Machine-learning estimates, not calculations

{"formula": "orthorhombic TiGe2(010)/rhombohedral Sb2Te2Se(0001) stack", "xc": "estimated r2SCAN+rVV10", "remark": "this method failed a lab check: work of separation", "work of separation [J/m²]": 0.46}
{"formula": "cubic Mo3Ga(110)/pyrochlore Bi2Ir2O7(100) stack", "xc": "estimated r2SCAN+rVV10", "work of separation [J/m²]": 3.92}
{"formula": "cubic TiIr3(110)/tetragonal Zr3GeO8(001) stack", "xc": "estimated r2SCAN+rVV10", "remark": "this method failed a lab check: work of separation", "work of separation [J/m²]": 2.22}
{"formula": "Cu3Au-type PaIr3(100)/hexagonal WC(11-20) stack", "xc": "estimated r2SCAN+rVV10", "work of separation [J/m²]": 4.75}